A fitted model's guesses for real and hypothetical materials (not calculations).

crystal; space group; system; theory; remark; result
Sr3P6O6N8; #147; nitrogen-site carbon; ML-hybrid DFT (HSE06); further charges may be stable; acceptor ionization energy (-/0) 1.37 eV
amorphous Si0.76Al0.16B0.08O1.74N0.09; -; -; ML-r²SCAN+rVV10; a learned potential made the glass; mass density (ρ) 2.30 g cm⁻³
Na2HfMnS7; #2; -; ML-r²SCAN+rVV10; without LO-TO splitting; top zone-centre optical mode 479 1/cm
L21-Ni2TiAl; -; (110) face; ML-DFT (r2SCAN); -; work function φ 4.34 eV